Machine-learning estimates, not calculations

Within estimated r²SCAN+rVV10, a Cr3C2(001) (Pnma)/MoO2(010) (P2_1/c) junction is found to have an ideal work of separation of 2.94 J/m2. Within estimated r²SCAN+rVV10, a LaS(100) (Fm-3m)/BaTiO3(010) (Amm2) junction (remark: this method failed a lab check: work of separation) is found to have an ideal work of separation of 1.41 J/m2. Within estimated r²SCAN+rVV10, Cmcm YGe(001) on Pm-3m TiIr3(100) is found to have an ideal work of separation of 3.77 J/m2. a TbAs(100) (Fm-3m)/LiRhO2(10-14) (R-3m) junction was studied in estimated r²SCAN+rVV10 (remark: this method failed a lab check: work of separation), where its ideal work of separation equals 1.9 J/m2. Within estimated r²SCAN+rVV10, Pnma CaH2(100) on Pmc21 AlInN2(110) [wurtzite (10-10)] is found to have an ideal work of separation of 1.56 J/m2. a HoMg(110) (Pm-3m)/SrZn2As2(0001) (P-3m1) junction was studied in estimated r²SCAN+rVV10 (remark: this method failed a lab check: work of separation), where its ideal work of separation equals 1.9 J/m2. Within estimated r²SCAN+rVV10, the BaO-terminated BaSnO3(001)/Pt(111) interface (remark: this method failed a lab check: a work of adhesion's change between two substrates) is found to have an ideal work of separation of 0.9 J/m2. a Tl(10-11) (P6_3/mmc)/Mg(10-10) (P6_3/mmc) junction was studied in estimated r²SCAN+rVV10, where its ideal work of separation equals 1.1 J/m2. the YTaO4(010)/Rh(111) interface was studied in estimated r²SCAN+rVV10 (remark: this method failed a lab check: a work of adhesion's change between two substrates), where its ideal work of separation equals 0.96 J/m2. Within estimated r²SCAN+rVV10, a MgMoN2(0001) (P6_3/mmc)/C(111) (Fd-3m) junction is found to have an ideal work of separation of 2.76 J/m2. a NdGa2(10-11) (P6/mmm)/CdS(110) (F-43m) junction was studied in estimated r²SCAN+rVV10 (remark: this method failed a lab check: work of separation), where its ideal work of separation equals 1.44 J/m2. a Ti2GaN(0001) (P6_3/mmc)/Cu2CdGeS4(010) (Pmn2_1) junction was studied in estimated r²SCAN+rVV10 (remark: this method failed a lab check: work of separation), where its ideal work of separation equals 3.05 J/m2. Within estimated r²SCAN+rVV10, a Sc3InN(110) (Pm-3m)/Hf(10-10) (P6_3/mmc) junction is found to have an ideal work of separation of 2.39 J/m2. a MgPSe3(0001) (R-3)/Ca3SiO(110) (Pnma) junction was studied in estimated r²SCAN+rVV10, where its ideal work of separation equals 1.18 J/m2. a TaP(001) (I4_1md)/HoTl(110) (Pm-3m) junction was studied in estimated r²SCAN+rVV10, where its ideal work of separation equals 3.44 J/m2. a Pt(100) (Fm-3m)/AgScSe2(10-10) (P-3m1) junction was studied in estimated r²SCAN+rVV10 (remark: this method failed a lab check: work of separation), where its ideal work of separation equals 2.34 J/m2. Within estimated r²SCAN+rVV10, the TiAl-terminated Ti3AlN(001)/CuZn(110) interface (remark: this method has passed no lab check, and failed one on pairs that react) is found to have an ideal work of separation of 2.79 J/m2. an YGe(111) (Cmcm)/MgSb2O6(101) (P4_2/mnm) junction was studied in estimated r²SCAN+rVV10 (remark: this method failed a lab check: work of separation), where its ideal work of separation equals 2.29 J/m2. Within estimated r²SCAN+rVV10, a PbTiO3(100) (Pm-3m)/CeO2(111) (Fm-3m) junction is found to have an ideal work of separation of 1.14 J/m2. R-3m Pt3Te4(0001) on P63/mcm Zr5Al3C(0001) was studied in estimated r²SCAN+rVV10, where its ideal work of separation equals 2.15 J/m2. an ErMg(110) (Pm-3m)/LaCu2(10-11) (P6/mmm) junction was studied in estimated r²SCAN+rVV10, where its ideal work of separation equals 2.15 J/m2. P6/mmm TaB2(10-12) on Fm-3m RbI(110) was studied in estimated r²SCAN+rVV10 (remark: this method failed a lab check: work of separation), where its ideal work of separation equals 0.71 J/m2. the TiAl-terminated Ti3AlN(001)/Be(0001) interface was studied in estimated r²SCAN+rVV10 (remark: this method has passed no lab check, and failed one on pairs that react), where its ideal work of separation equals 2.88 J/m2. a SrTl(110) (Pm-3m)/ScNi2(100) (Fd-3m) junction was studied in estimated r²SCAN+rVV10, where its ideal work of separation equals 2.05 J/m2. Within estimated r²SCAN+rVV10, P42/mnm RuO2(101) on Immm Nb3B4(001) is found to have an ideal work of separation of 4.43 J/m2. a RbHoS2(10-11) (R-3m)/Rb2HgO2(101) (I4/mmm) junction was studied in estimated r²SCAN+rVV10, where its ideal work of separation equals 0.66 J/m2. a HfH2(101) (I4/mmm)/BaMg2As2(10-11) (P-3m1) junction was studied in estimated r²SCAN+rVV10 (remark: this method failed a lab check: work of separation), where its ideal work of separation equals 0.79 J/m2. Within estimated r²SCAN+rVV10, a Ti(10-11) (P6_3/mmc)/Pt2Te3(0001) (R-3m) junction is found to have an ideal work of separation of 2.2 J/m2. the IrO2(110)/Pb(111) interface was studied in estimated r²SCAN+rVV10 (remark: this method has passed no lab check, and failed one on pairs that react), where its ideal work of separation equals 1.77 J/m2. Within estimated r²SCAN+rVV10, a Sn(101) (I4_1/amd)/Cs(110) (Im-3m) junction is found to have an ideal work of separation of 0.79 J/m2. a Co2MnAl(100) (Fm-3m)/SnSe2(0001) (P-3m1) junction was studied in estimated r²SCAN+rVV10 (remark: this method failed a lab check: work of separation), where its ideal work of separation equals 2.45 J/m2. Within estimated r²SCAN+rVV10, a TmIn3(100) (Pm-3m)/OsAl2(001) (I4/mmm) junction (remark: this method failed a lab check: work of separation) is found to have an ideal work of separation of 2.56 J/m2.